| compound | symmetry | theory | formation energy from the elements [eV atom⁻¹] |
|---|---|---|---|
| CaNi2GaGe | I4mm | ML-r²SCAN | -0.50 |
| PrZnGa | Pnma | ML-r²SCAN | -0.60 |
| TiFeCr6 | P4/mmm | ML-r²SCAN | 0.12 |
| Sr4Rh | Cmce | ML-MS2 | -0.13 |